Values estimated by a neural network for possibly hypothetical materials

When SrNi2Bi (space group No. 166) is calculated with ML-r2SCAN+rVV10, the plasma frequency is 4.3 eV.
We ran ML-r2SCAN on RePt3Sn (space group No. 15) and found that its plasma frequency is 3.0 eV.